Estimated by a model fitted to DFT

| Compound | Space group | Case | Method | Result |
|---|---|---|---|---|
| 4H-SiC | P63mc | P on C's site next to a vacancy of Si | estimated HSE | binding energy of the complex (positive if bound) for Fermi level at the conduction band minimum 3.77 eV |
| monoclinic HfO2 | P21/c | Cu on Hf's site next to interstitial Cu | surrogate HSE | binding energy of the complex (positive if bound) for Cu_Hf′ + Cu_i•• -> (Cu_Hf-Cu_i)• 1.53 eV |